Within ML-r²SCAN, Al9Rh3Sc2Ta in P-3m1 is found to have an intensity reflection coefficient at 550 nm of 51.8 %.
Within ML-r²SCAN, InNi4SiZn2 in P4/mmm is found to have an intensity reflection coefficient at 550 nm of 46.4 %.
YInPd4 in F-43m was studied in ML-r²SCAN, where its intensity reflection coefficient at 550 nm equals 60.3 %.
O5Bi in P6/mmm was studied in ML-r²SCAN, where its intensity reflection coefficient at 550 nm equals 13.1 %.
Within ML-r²SCAN, AlCd4Re3Sr2 in P-4m2 is found to have an intensity reflection coefficient at 550 nm of 55.0 %.
Within ML-r²SCAN, AsTaW2 in P4/nmm is found to have an intensity reflection coefficient at 550 nm of 54.6 %.
Within ML-r²SCAN, ordered LaAgSn0.75Ge0.25 in P1 is found to have an intensity reflection coefficient at 550 nm of 50.1 %.
Within ML-r²SCAN, Al3AuBa2Sn4 in P-4m2 is found to have an intensity reflection coefficient at 550 nm of 57.4 %.
Lu3Ru2Sn3 in Cmcm was studied in ML-r²SCAN, where its intensity reflection coefficient at 550 nm equals 44.7 %.
AlRhSc4 in I-4m2 was studied in ML-r²SCAN, where its intensity reflection coefficient at 550 nm equals 49.5 %.
Al2Ni4ScZn in P4/mmm was studied in ML-r²SCAN, where its intensity reflection coefficient at 550 nm equals 47.0 %.
Nb3Ni3P2Si in P1 was studied in ML-r²SCAN, where its intensity reflection coefficient at 550 nm equals 51.0 %.
Sc3AgZn2 in P-3m1 was studied in ML-r²SCAN, where its intensity reflection coefficient at 550 nm equals 43.8 %.
Ag16BaCu4Zn2 in Pmmm was studied in ML-r²SCAN, where its intensity reflection coefficient at 550 nm equals 79.5 %.
Nb2Fe2CoRuW6 in Immm was studied in ML-r²SCAN, where its intensity reflection coefficient at 550 nm equals 58.5 %.
Within ML-r²SCAN, Ba2Co6CuPt5 in Cmcm is found to have an intensity reflection coefficient at 550 nm of 55.5 %.
Within ML-r²SCAN, BaPt2P4 in Fddd is found to have an intensity reflection coefficient at 550 nm of 39.5 %.
CaLaSe2 in R-3m was studied in ML-r²SCAN, where its intensity reflection coefficient at 550 nm equals 10.3 %.
Ir2LaNi9 in P4/mmm was studied in ML-r²SCAN, where its intensity reflection coefficient at 550 nm equals 62.4 %.
BaLa3Rh in Pm-3m was studied in ML-r²SCAN, where its intensity reflection coefficient at 550 nm equals 54.2 %.
Within ML-r²SCAN, ordered Zr0.75Ti0.25Co in Pmmm is found to have an intensity reflection coefficient at 550 nm of 48.2 %.
MnTaTi2 in R-3m was studied in ML-r²SCAN, where its intensity reflection coefficient at 550 nm equals 56.9 %.
Within ML-r²SCAN, Rh3Ru2 in P-4c2 is found to have an intensity reflection coefficient at 550 nm of 78.1 %.
Within ML-r²SCAN, Y12CuIn3 in Cm is found to have an intensity reflection coefficient at 550 nm of 51.3 %.
W2Zr in Cmcm was studied in ML-r²SCAN, where its intensity reflection coefficient at 550 nm equals 56.4 %.
Mg2Pd3Sn9Th8 in C2/m was studied in ML-r²SCAN, where its intensity reflection coefficient at 550 nm equals 51.7 %.
Within ML-r²SCAN, AsGd2O in R-3m is found to have an intensity reflection coefficient at 550 nm of 25.7 %.
CrNb12Sn3 in Pmmm was studied in ML-r²SCAN, where its intensity reflection coefficient at 550 nm equals 59.4 %.
Co18Mg3Ni3Pt4 in Ama2 was studied in ML-r²SCAN, where its intensity reflection coefficient at 550 nm equals 62.7 %.
Ag2InSiSn in I4mm was studied in ML-r²SCAN, where its intensity reflection coefficient at 550 nm equals 64.7 %.
GeIrTi in Pnma was studied in ML-r²SCAN, where its intensity reflection coefficient at 550 nm equals 51.8 %.
Within ML-r²SCAN, Al3Au4Ca2Mg in P-4m2 is found to have an intensity reflection coefficient at 550 nm of 73.1 %.